PbZrxGe1−xO3 (x = 0.25)–LaScO3 heterointerface on Ba0.5Ca0.5TiO3(001) / an ML model of a dielectric-dependent hybrid + spin-orbit coupling (remark: this method failed a lab check) / conduction-band edge of LaScO3 above that of PbZr0.25Ge0.75O3: 2.38 eV
Li-terminated LiAlO2(101) with a Cu3Au(111) overlayer / ML-r2SCAN+rVV10 with HSE06 band edges / Schottky barrier Φ_n: 3.03 eV